Formula; Space group; System; Theory; Mean electron effective mass [electron masses]
In3AsSe3; Cm; carriers: both; ML-HSE06 with spin-orbit coupling where it matters, over all directions; 0.122
BaTc2PbF12; C2; -; ML-r2SCAN+rVV10; 25.3
Na2B3CuO4; C2/m; -; ML-DFT (r2SCAN); 0.76
C8H9ClN4O; P-1; -; ML-r2SCAN+rVV10; 5.9
C16H30CrO4P2; P-1; -; ML-r2SCAN+rVV10; 18.9
LaMo2SbO9; C2/c; -; ML-DFT (r2SCAN); 3.4
Na6Mg3Np2CoO12; C2/m; -; ML-DFT (r2SCAN); 15.1
PbErCuSe3; Pnma; -; ML-DFT (r2SCAN); 0.65
Cs2K2Sn4IBr13; C2/m; -; ML-r2SCAN+rVV10; 0.38
CrGeTeO8; C2221; -; ML-r2SCAN+rVV10; 5.7
Cs3Mg2Cl7; I4/mmm; -; ML-r2SCAN+rVV10; 0.45
Cr2Mn3Ti(PO4)6; P1; -; ML-r2SCAN+U; 2.67